Estimated by a model fitted to DFT

ML-predicted r²SCAN+rVV10 gives Pm-3m TbZn(100) on P6/mmm HfB2(11-20) a work of separation (WoS) of 3.6 J/m^2.
ML-predicted r²SCAN+rVV10 predicts that a hexagonal TiB2 (0001)/monoclinic MnPS3 (001) stack (remark: this method failed a lab check: work of separation) has a work of separation (WoS) of 3.37 J/m^2.
ML-predicted r²SCAN+rVV10 gives a bcc Li (110)/cubic CaO (100) stack (remark: this method failed a lab check: work of separation) a work of separation (WoS) of 0.73 J/m^2.
ML-predicted r²SCAN+rVV10 predicts that a tetragonal MoO2 (001)/wolframite InNbO4 (110) stack (remark: this method failed a lab check: work of separation) has a work of separation (WoS) of 1.67 J/m^2.
ML-predicted r²SCAN+rVV10 predicts that a trigonal La2O2S (0001)/tetragonal BaSe3 (100) stack has a work of separation (WoS) of 0.99 J/m^2.
ML-predicted r²SCAN+rVV10 gives a cubic Ca (111)/hexagonal Ti2InN (0001) stack a work of separation (WoS) of 2.23 J/m^2.
ML-predicted r²SCAN+rVV10 gives Immm Na2PtO2(001) on I4/mcm SrS2(001) a work of separation (WoS) of 0.44 J/m^2.
ML-predicted r²SCAN+rVV10 gives a hcp Er (0001)/C15 ZrW2 (111) stack a work of separation (WoS) of 4 J/m^2.
ML-predicted r²SCAN+rVV10 predicts that a cubic Pd3Sn (111)/trigonal Se (10-10) stack (remark: this method failed a lab check: work of separation) has a work of separation (WoS) of 1.16 J/m^2.
ML-predicted r²SCAN+rVV10 predicts that P4/mmm MnGa(001) on Pm-3m VIr3(111) has a work of separation (WoS) of 4.85 J/m^2.
ML-predicted r²SCAN+rVV10 gives a rhombohedral Bi2Te2Se (0001)/hexagonal BaAgP (0001) stack a work of separation (WoS) of 0.7 J/m^2.
ML-predicted r²SCAN+rVV10 predicts that an orthorhombic Nb2B3 (010)/hexagonal Pd2Si (10-10) stack has a work of separation (WoS) of 3.94 J/m^2.
ML-predicted r²SCAN+rVV10 gives Mo(110) on IrO2(101) (rutile structure) (remark: this method has passed no lab check, and failed one on pairs that react) an interfacial cleavage energy of 4.95 J/m^2.
ML-predicted r²SCAN+rVV10 gives R-3m B(01-12) on F-43m BN(100) a work of separation (WoS) of 3.72 J/m^2.
ML-predicted r²SCAN+rVV10 predicts that a tetragonal HfH2 (112)/tetragonal TiAl3 (101) stack has a work of separation (WoS) of 3.04 J/m^2.
ML-predicted r²SCAN+rVV10 gives a trigonal Sc2C (0001)/tetragonal SrGa4 (103) stack a work of separation (WoS) of 2.24 J/m^2.
ML-predicted r²SCAN+rVV10 predicts that a trigonal SrMg2Sb2 (0001)/trigonal MgO2H2 (0001) stack has a work of separation (WoS) of 0.54 J/m^2.
ML-predicted r²SCAN+rVV10 gives a cubic LuMg (111)/hexagonal Nb5N6 (0001) stack a work of separation (WoS) of 3.98 J/m^2.
ML-predicted r²SCAN+rVV10 gives a hexagonal InGaO3 (10-12)/perovskite YScO3 (001) stack a work of separation (WoS) of 2.39 J/m^2.
ML-predicted r²SCAN+rVV10 predicts that I-43d Sc4C3(110) on C2/m In2Ge2O7(110) has a work of separation (WoS) of 3.36 J/m^2.
ML-predicted r²SCAN+rVV10 gives a hexagonal Ru (0001)/rhombohedral CaGa2As2 (11-20) stack (remark: this method failed a lab check: work of separation) a work of separation (WoS) of 2.67 J/m^2.
ML-predicted r²SCAN+rVV10 gives a hexagonal SrPd5 (10-10)/rutile RuO2 (100) stack a work of separation (WoS) of 2.36 J/m^2.
ML-predicted r²SCAN+rVV10 predicts that a cubic Cu3Au (100)/hexagonal ZrNi3 (10-10) stack has a work of separation (WoS) of 3.91 J/m^2.
ML-predicted r²SCAN+rVV10 gives Fm-3m Co(111) on P21212 Pd7Se4(010) a work of separation (WoS) of 2.69 J/m^2.